# Neural-network predictions for possibly hypothetical materials

formula  symmetry  method  remark  result
LaScO₃/Ba₀.₅Pb₀.₅Sn₀.₂₅Ti₀.₇₅O₃ heterojunction, coherently strained to (001)-oriented LaGa₀.₇₅Sc₀.₂₅O₃  -  an ML model of a dielectric-dependent hybrid + spin-orbit coupling  this method failed a lab check  CBO (Ba₀.₅Pb₀.₅Sn₀.₂₅Ti₀.₇₅O₃ − LaScO₃) -2.86 eV
As6 Ba1 La7 S1 Te1  C2  ML-r2SCAN+rVV10  -  plasma frequency ω_p 2.65 eV